{"compound": "H12C11S2N4O9", "space_group": "P2", "method": "ML-r²SCAN+rVV10", "CBM effective mass [m_e]": 10.1}
{"compound": "ErGa3/CdSe(0001) Schottky contact", "method": "ML-r²SCAN", "specific interface energy γi [J/m^2]": -0.78}
{"compound": "tetragonal TiAl3(101) contact on orthorhombic CsO(011)", "method": "ML-r²SCAN+rVV10 with HSE06 band edges", "remark": "this method failed a lab check", "barrier height ΦBn [eV]": 2.51}
{"compound": "Na3PuO4(OH)2", "space_group": "#43", "method": "ML-r²SCAN+U", "hole effective mass mp* [m_e]": 15.3}
{"compound": "Ru(10-11)/single-layer TiS3 contact", "method": "ML-r²SCAN+rVV10", "unrelaxed work of adhesion [J/m^2]": 4.17}
{"compound": "MgAl intermetallic", "space_group": "#141", "system": "Mg vacancy diffusion, path: the easiest", "method": "ML-r²SCAN on a learned potential's paths", "barrier height for migration [eV]": 0.48}
{"compound": "beryllium zinc sulfide (Be2ZnS3)", "space_group": "#36", "system": "(110)-oriented surface, from the bulk band edges", "method": "ML-r²SCAN", "ionization potential (IP) [eV]": 6.54}
{"compound": "Ge2Te2Se", "space_group": "#166", "method": "ML-r²SCAN+rVV10", "bulk modulus B0 [GPa]": 37.0}
{"compound": "Ca5Si3/AlGaAs2(110) Schottky contact", "method": "ML-r²SCAN", "specific interface energy γi [J/m^2]": -0.56}
{"compound": "CaBi2O4", "space_group": "C2/c", "system": "interstitial Cl, in the growth that favours it most", "method": "ML-r²SCAN with HSE06 band edges", "remark": "further charges may be stable", "defect formation energy at mid-gap [eV]": 2.00}
{"compound": "Mg7BeSb4O18", "space_group": "#165", "method": "ML-r²SCAN", "average linear thermal expansion coefficient at room temperature [ppm/K]": 7.3}
{"compound": "SrLaZnIn2Co", "space_group": "#12", "method": "ML-r²SCAN", "ΔEf [eV per atom]": -0.34}